Estimates for ideal, clean interfaces

| formula | theory | remark | result |
|---|---|---|---|
| LaRh (001)/YB6 (110) junction | estimated r2SCAN+rVV10 | - | work of separation (WoS) 3.71 J/m² |
| Zr(0001) on VC(110) (rock salt structure) | estimated r2SCAN+rVV10 | this method has passed no lab check, and failed one on pairs that react | interfacial cleavage energy 5.7 J/m² |
| hexagonal Co (0001)/Li2ZrF6 (10-10) junction | estimated r2SCAN+rVV10 | this method failed a lab check: work of separation | work of separation (WoS) 0.28 J/m² |
| Yb (100)/SrMoO4 (001) junction | estimated r2SCAN+rVV10 | this method failed a lab check: work of separation | work of separation (WoS) 1.23 J/m² |